Properties predicted by machine learning for possibly hypothetical materials.

Crystal  Symmetry  Method  Estimated onset above band gap [eV]
La₂(TeO₄)₃  Pbcn, No. 60  ML-r2SCAN shifted to the HSE06 gap  0.597
EuTiAs6HO19  P-1  ML-r2SCAN shifted to the HSE06 gap  0.069
Ca₂LaLiTe₄  Cmcm, No. 63  ML-r2SCAN+rVV10 shifted to the HSE06 gap  0.752
Lu₁₃Gd₃O₂₄  R3̄, No. 148  ML-r2SCAN shifted to the HSE06 gap  0.114
RbAgS  P6₃/mmc, No. 194  ML-r2SCAN+rVV10 shifted to the HSE06 gap  0.000
C₄H₉PbCl₂I₃O₁₁  P1̄, No. 2  ML-r2SCAN+rVV10 shifted to the HSE06 gap  0.082
Al6Zn3Te8Se4  I4mm  ML-r2SCAN+rVV10 shifted to the HSE06 gap  0.401
Ba₄TlWReO₁₂  Pm, No. 6  ML-r2SCAN shifted to the HSE06 gap  0.231
FeInIrS₅  C2/m, No. 12  ML-r2SCAN+rVV10 shifted to the HSE06 gap  0.169
Ca₂YNbO₆  P2₁/c, No. 14  ML-r2SCAN shifted to the HSE06 gap  0.220
SrGa₂Cl₈  P2/c, No. 13  ML-r2SCAN+rVV10 shifted to the HSE06 gap  0.116
Ga₂CoTeN₂F₆  P6₃/m, No. 176  ML-r2SCAN+U shifted to the HSE06 gap  0.253